# Output of a DFT surrogate for real and hypothetical materials (not calculations)

AlZr2SiTe2 (P-4m2, No. 115), (1 1 1) slab by ML-r2SCAN -> specific surface energy 0.78 J/m^2
Sr2Zn2GaSi (Fmmm, No. 69), (1 1 3) slab by ML-r²SCAN+rVV10 -> specific surface energy 0.97 J/m^2
ScIr2Ga (P4/mmm, No. 123), (0 0 1) slab by ML-r2SCAN -> specific surface energy 2.01 J/m^2
Li2Mg2Ge2Mo3W2N13 (R3m, No. 160), (0001) slab by ML-PBEsol -> specific surface energy 0.17 J/m^2
Sc4MoN4 (P4mm, No. 99), (1 0 0) slab by ML-r2SCAN -> specific surface energy 1.57 J/m^2
arsenopyrite-type rhodium diantimonide, (1 0 0) slab by ML-r2SCAN -> specific surface energy 0.91 J/m^2
KAc2SbSe2 (P-3m1, No. 164), (01-13) slab by ML-r²SCAN+rVV10 -> specific surface energy 0.60 J/m^2
TaMo2S6 (P6_3/mcm, No. 193), (10-11) slab by ML-r²SCAN+rVV10 -> specific surface energy 1.09 J/m^2
ZnNi3O4 (Cmmm, No. 65), (1 0 0) slab by ML-r²SCAN+U -> specific surface energy 1.03 J/m^2
Mo3Al2C (P4_132, No. 213), (2 1 1) slab by ML-r2SCAN -> specific surface energy 2.27 J/m^2
Ho2Mo2C3 (C2/m, No. 12), (1 0 -1) slab by ML-r2SCAN -> specific surface energy 2.06 J/m^2
GdYO2 (P-3m1, No. 164), (10-10) slab by ML-r2SCAN -> specific surface energy 1.00 J/m^2
Cu15ZnAl4 (P4/mmm, No. 123), (1 1 3) slab by ML-PBEsol -> specific surface energy 1.68 J/m^2
TaTe (I4_1md, No. 109), (0 0 1) slab by ML-r2SCAN -> specific surface energy 0.31 J/m^2
Mo3Al4P2 (C2, No. 5), (1 0 1) slab by ML-r2SCAN -> specific surface energy 1.76 J/m^2
Zr5Dy4Al (P4/m, No. 83), (1 3 0) slab by ML-r2SCAN -> specific surface energy 1.39 J/m^2
NaSc3O5 (Pnma, No. 62), (2 1 0) slab by ML-r²SCAN+rVV10 -> specific surface energy 1.19 J/m^2
MgCoB4 (Pbam, No. 55), (0 4 1) slab by ML-PBEsol -> specific surface energy 2.22 J/m^2
HfZrCuSi4 (Cmcm, No. 63), (0 1 0) slab by ML-r2SCAN -> specific surface energy 1.80 J/m^2
Ti5Sn (P-62m, No. 189), (21-30) slab by ML-r2SCAN -> specific surface energy 1.84 J/m^2
BiSb3O4Cl4 (Amm2, No. 38), (1 1 1) slab by ML-r²SCAN+rVV10 -> specific surface energy 0.46 J/m^2
NaAlO2 (sodium aluminate) (P4_12_12, No. 92), (1 0 0) slab by ML-r2SCAN -> specific surface energy 1.44 J/m^2
Nb5Mn4N4 (I4/m, No. 87), (1 1 0) slab by ML-r2SCAN -> specific surface energy 2.26 J/m^2
TiGa2Sn2 (Fmmm, No. 69), (1 1 1) slab by ML-r2SCAN -> specific surface energy 0.73 J/m^2
Mg2GaFeN2Cl12O2 (Cm, No. 8), (0 0 1) slab by ML-r2SCAN -> specific surface energy 0.08 J/m^2
MgMn2Pd9 (P4/mmm, No. 123), (1 0 2) slab by ML-r2SCAN -> specific surface energy 1.63 J/m^2
Ba2AlF7 (P2_1/c, No. 14), (1 3 0) slab by ML-r2SCAN -> specific surface energy 0.50 J/m^2
Ca4CN4 (P-1, No. 2), (1 -1 0) slab by ML-r2SCAN -> specific surface energy 0.83 J/m^2
RbZnP (P6_3/mmc, No. 194), (11-23) slab by ML-r2SCAN -> specific surface energy 0.48 J/m^2
Mo4CH2 (Pbam, No. 55), (1 3 0) slab by ML-r2SCAN -> specific surface energy 2.60 J/m^2
ZnGaAsTe (Pmn2_1, No. 31), (0 1 0) slab by ML-r2SCAN -> specific surface energy 0.34 J/m^2
Zr2Mo2C3 (C2/m), (20-1) surface by ML-r2SCAN -> specific surface energy 2.56 J/m^2